Estimated by a model fitted to DFT

We ran estimated r2SCAN+rVV10 on LaTaO₄(001) on CuInS₂(110) and found that its work of separation (WoS) is 0.9 J/m2.
We ran estimated r2SCAN+rVV10 on Cmcm TiSi2(021) on P6/mmm MgB2(10-11) and found that its work of separation (WoS) is 2.37 J/m2.
We ran estimated r2SCAN+rVV10 on Pt₆Si₅(001) on ThP(100) and found that its work of separation (WoS) is 2.34 J/m2.
When Ti(101̄1) on Cu(111) is calculated with estimated r2SCAN+rVV10, the work of separation (WoS) is 4.01 J/m2.
When Sn(101) on HfB₂(112̄0) is calculated with estimated r2SCAN+rVV10, the work of separation (WoS) is 2.5 J/m2.
When VIr₃(100) on Cu₃Sn(001) is calculated with estimated r2SCAN+rVV10, the work of separation (WoS) is 3.97 J/m2.
When YPd₃(111) on Sr₃V₂O₈(0001) is calculated with estimated r2SCAN+rVV10 (remark: this method failed a lab check: work of separation), the work of separation (WoS) is 1.61 J/m2.
We ran estimated r2SCAN+rVV10 on CaH₂(011) on TmOI(001) and found that its work of separation (WoS) is 0.22 J/m2.